Rough figures, taken from calculations and perturbed at random

| Formula | Case | Functional | Result |
|---|---|---|---|
| monoclinic HfO2 | nearest-neighbour configuration of the F_O substitutional defect and a single Al atom replacing Hf | approximate HSE06 | energy gain upon Al_Hf(0) + F_O(+1) → Al_Hf–F_O(+1) 0.4 eV |
| β-Si3N4 | one Mg atom in place of a host Si atom and B at a site normally held by Si side by side | approximate HSE06 | binding energy (positive if they attract) (between neutral defects) 1.32 eV |